# Surrogate-model predictions

According to ML-r2SCAN with HSE06 band edges, VNi<sub>2</sub> on Si (111) (remark: this method failed a lab check) has a Schottky barrier height for electrons of 0.56 eV.

At the ML-r2SCAN with HSE06 band edges level, NiSb on F-terminated diamond (001) (remark: this method failed a lab check) shows a Schottky barrier height for electrons of 1.65 eV.

At the ML-r2SCAN with HSE06 band edges level, Hf<sub>5</sub>Ga<sub>3</sub> on β-Ga<sub>2</sub>O<sub>3</sub> (100) (remark: this method failed a lab check) shows a Schottky barrier height for electrons of 0.05 eV.

At the ML-r2SCAN with HSE06 band edges level, RuGa on ZnS (110) (remark: this method failed a lab check) shows a Schottky barrier height for electrons of 1.54 eV.

According to ML-r2SCAN with HSE06 band edges, RuSb on GaSb (110) (remark: this method failed a lab check) has a Schottky barrier height for electrons of 0.41 eV.

At the ML-r2SCAN with HSE06 band edges level, ErAu<sub>2</sub> on Si (111), with Au segregated at the interface (remark: this method failed a lab check; 4f levels left out) shows a Schottky barrier height for electrons of 0.41 eV.

According to ML-r2SCAN with HSE06 band edges, AuCu<sub>3</sub> on ZnS (001) (remark: this method failed a lab check) has a Schottky barrier height for electrons of 1.55 eV.

According to ML-r2SCAN with HSE06 band edges, RhO2 on InAlAs2(001) (remark: this method failed a lab check) has a Schottky barrier height for electrons of 1.08 eV.

According to ML-r2SCAN with HSE06 band edges, TiN on 6H-SiC (000-1) (remark: this method failed a lab check) has a Schottky barrier height for electrons of 0.65 eV.

According to ML-r2SCAN with HSE06 band edges, Pd<sub>2</sub>As on InP (001) (remark: this method failed a lab check) has a Schottky barrier height for electrons of 0.45 eV.

At the ML-r2SCAN with HSE06 band edges level, WIr on ZnO (0001) (remark: this method failed a lab check) shows a Schottky barrier height for electrons of -0.19 eV.

According to ML-r2SCAN with HSE06 band edges, HfRu on Si (001) (remark: this method failed a lab check) has a Schottky barrier height for electrons of 0.36 eV.

At the ML-r2SCAN with HSE06 band edges level, Y<sub>5</sub>Sn<sub>3</sub> on diamond (001) (remark: this method failed a lab check) shows a Schottky barrier height for electrons of 4.24 eV.

According to ML-r2SCAN with HSE06 band edges, Pd2Ga on ZnTe(110) (remark: this method failed a lab check) has a Schottky barrier height for electrons of 1.16 eV.

At the ML-r2SCAN with HSE06 band edges level, TiSb on Ga2AsSb(001) (remark: this method failed a lab check) shows a Schottky barrier height for electrons of 0.07 eV.

At the ML-r2SCAN with HSE06 band edges level, Nb3Ga on O-terminated diamond(001) (remark: this method failed a lab check) shows a Schottky barrier height for electrons of 3.36 eV.

According to ML-r2SCAN with HSE06 band edges, Cu<sub>2</sub>As on Si (111) (remark: this method failed a lab check) has a Schottky barrier height for electrons of 0.52 eV.

According to ML-r2SCAN with HSE06 band edges, Ta<sub>2</sub>Se on c-BN (001) (remark: this method failed a lab check) has a Schottky barrier height for electrons of 3.15 eV.

According to ML-r2SCAN with HSE06 band edges, GdSi on 6H-SiC (000-1) (remark: this method failed a lab check; 4f levels left out) has a Schottky barrier height for electrons of 2.09 eV.

According to ML-r2SCAN with HSE06 band edges, ScAl<sub>3</sub> on c-BN (110) (remark: this method failed a lab check) has a Schottky barrier height for electrons of 2.67 eV.

According to ML-r2SCAN with HSE06 band edges, WB2 on 3C-SiC(001) (remark: this method failed a lab check) has a Schottky barrier height for electrons of 0.58 eV.

According to ML-r2SCAN with HSE06 band edges, Cr<sub>3</sub>Ge on 6H-SiC (0001) (remark: this method failed a lab check) has a Schottky barrier height for electrons of 0.88 eV.

According to ML-r2SCAN with HSE06 band edges, Cr3Si on CdTe(110) (remark: this method failed a lab check) has a Schottky barrier height for electrons of 0.04 eV.

According to ML-r2SCAN with HSE06 band edges, FeZn<sub>13</sub> on Ga<sub>2</sub>AsP (110) (remark: this method failed a lab check) has a Schottky barrier height for electrons of 1.13 eV.